According to ML-r2SCAN+rVV10, an arsenic (01-12) contact to single-layer bismuth oxybromide has a work of adhesion W_adh for rigid separation of 0.27 J m-2.
According to ML-r2SCAN+rVV10, Rb₂Y₂ZrSe₆ (space group P2₁, #4) has an average electron effective mass of 0.92 m_0.